Estimates, from a fitted model

For each compound: ML-estimated volume per atom V₀ [Å³]; ML-estimated bulk modulus B [GPa]
VPH6C2SO5: 9.77 29
Bi3Cl12Y: 28.6 20
Gd2FeSbS7: 21.9 59
Fe2H3HgO10W2: 11.95 67
CoDyN: 13.80 170
BiO8SbSe2: 14.50 44
Ga2Te2Cl6.3F0.7: 28.9 15
Ba3O9Tl3Tm: 16.46 110
AsP3H18C6Cl6O6: 12.73 9
BrGa3O4: 14.08 100
Ba2SrCeO6: 17.25 90
CsLa2CuSe3.2S0.8: 28.9 42
FORh: 11.03 150
Cl2F12Sr7: 16.86 66
Cs2S8Sn3Zn: 29.1 22
Cd3In2O12Si3: 11.63 150